Estimates, from a fitted model

# ML-estimated polycrystalline Young's modulus [gigapascals]; ML-estimated melting temperature [kelvins]
InPC4Pt6: 140 1366
Ti0.92V0.08C: 460 3035
CeNaSe₂: 55 1664
Mn₂Ti₆Zr₃: 100 1423
monoclinic Fe₀.₈₉Yb₁.₁₁Ge₂O₇ (C2/m): 150 1751
VN₀.₀₃₅₂C₀.₈₄₄₈: 420 2654
Ti2Ta3C2N3 (Fm-3m): 460 3064
Ti₂.₀₇Al₂.₈₉₈Si₀.₁₅₄₈Ni₀.₈₇₇₂: 200 1668
Nb₈.₁₄Co₄.₈₆: 220 1758
Ru₀.₈₆Ir₀.₁₄: 490 2484
CaAl4Se7: 48 1363
Ta₀.₉Nb₀.₁C₀.₉₉: 514 3911